Machine-learning estimates, not calculations

Pm-3m LiTl(110) on Fd-3m PrPt2(110) by ML-r2SCAN+rVV10 => separation work 2.14 J m⁻²
Im-3m Ir3Ge7(110) on P63/mmc Co(0001) by ML-r2SCAN+rVV10 => separation work 3.25 J m⁻²